{"compound": "LaSi2 on top of In2AsP(001)", "method": "ML-DFT-r2SCAN", "interfacial energy per unit area (γ_int) [J/m^2]": -0.43}
{"compound": "Sn3Cu3Hg6SbTe16", "space_group": "No. 161", "system": "temperature: 300", "method": "ML-DFT-r2SCAN", "average LTC at 300 K excluding isotope scattering, from r2SCAN Boltzmann transport calculations [W/m-K]": 0.48}
{"compound": "junction between Zn0.875Mg0.125Se0.9375Te0.0625 and AlAsSb (87.5% Sb), strained to GaAs0.125Sb0.875 (001)", "method": "ML-HSE06 with spin–orbit coupling", "remark": "this method failed a lab check", "conduction-band offset (AlAs0.125Sb0.875 minus Zn0.875Mg0.125Se0.9375Te0.0625) [eV]": 0.74}
{"compound": "Y-Sc-Bi-Rh compound YScBi4Rh3", "space_group": "No. 62", "system": "(Sc_Rh + Rh_Sc) defect complex, charge: 0", "method": "ML-DFT-r2SCAN", "formation energy of a close antisite pair [eV]": 1.73}
{"compound": "Fm-3m Al(110)/I213 Hg3S2Cl2(100) Schottky contact", "method": "ML-r²SCAN+rVV10 with HSE06 band edges", "remark": "this method failed a lab check", "Ec − EF at the interface [eV]": 0.37}
{"compound": "MoAgAsO6", "space_group": "No. 163", "method": "ML-r²SCAN+U and HSE06", "electronic dielectric constant": 5.50}
{"compound": "MoBaO2F4", "space_group": "No. 1", "method": "ML-DFT-HSE06", "electronic dielectric constant": 2.68}
{"compound": "rocksaline WMgN2", "system": "native nitrogen interstitial (N_i)", "method": "ML-DFT-HSE06", "remark": "further charges may be stable", "donor level (+1/0) above Ev [eV]": 0.01}
{"compound": "La-Ru-Sn compound La2Ru3Sn5", "space_group": "No. 72", "system": "neutral lanthanum-site vacancy (V_La), La-rich", "method": "ML-DFT-r2SCAN", "formation energy E_f [eV]": 4.13}
{"compound": "molybdenum calcium phosphide (MoCa7P13)", "space_group": "No. 147", "method": "ML-r²SCAN+rVV10", "formation enthalpy [eV per atom]": -0.92}
{"compound": "Ca2Si", "space_group": "Pnma", "system": "Li on Ca's site", "method": "ML-r²SCAN with HSE06 band edges", "remark": "further charges may be stable", "acceptor level (0/−1) above Ev [eV]": 0.00}
{"compound": "Cd-Ag-Ba compound Cd4Ag3Ba", "space_group": "No. 166", "method": "ML-DFT-r2SCAN", "plasma energy [eV]": 5.23}
{"compound": "junction between NaSbO3 and AgSbO3, strained to BaTiO3 (001)", "method": "an ML model of a dielectric-dependent hybrid with spin–orbit coupling", "remark": "this method failed a lab check", "valence-band offset (NaSbO3 minus AgSbO3) [eV]": -1.17}
{"compound": "amorphous SiO2–HfO2 dielectric stack whose samarium oxide interlayer contains 10.9×10¹⁴ cations per square centimetre", "method": "ML-DFT-r2SCAN", "remark": "a learned potential made the glass; this method failed a lab check; the HfO2 is largely crystalline", "Vth change [V]": -0.492}
{"compound": "HfPt3 on top of O-terminated diamond(001)", "method": "ML-r²SCAN with HSE06 band edges", "remark": "this method failed a lab check", "Ec − EF at the interface [eV]": 3.30}
{"compound": "Fe6Sb3F", "space_group": "No. 36", "method": "ML-DFT-HSE06", "estimated band-gap energy [eV]": 0.00}